Estimates only: a machine-learned model predicted what each named method would give, and no value below is a calculation or measurement. Some random noise has been added.

We report the surrogate HSE06 pairing energy (isolated neutral defects minus neutral pair, positive if bound) for Ti at a site normally held by Mo paired with one H atom in place of a host Se atom at nearest-neighbour distance in monolayer MoSe2 as 1.4 eV.
With exchange and correlation described by surrogate HSE06, the pair binding energy (energy of the isolated neutral defects minus that of the neutral pair) for the nearest-neighbour pair of a single C atom replacing Mo and substitutional La on the Te site in monolayer MoTe2 is 2.3 eV.
If surrogate HSE06 is used for P at a site normally held by O in the first coordination shell of an interstitial Ru atom in anatase TiO2, the resulting pair binding energy (energy of the isolated neutral defects minus that of the neutral pair) is about 2.79 eV.
The pairing energy (isolated neutral defects minus neutral pair, positive if bound) that surrogate HSE06 assigns to P substituting for O paired with the Sc_i defect at nearest-neighbour distance in Ga2O3 is about 1.6 eV.
Surrogate HSE06 pair dissociation energy (energy needed to split the neutral pair into isolated neutral defects) for a pair of adjacent defects in wurtzite ZnO comprising a single Li atom replacing Zn and an extra C atom between lattice sites: 2.2 eV.
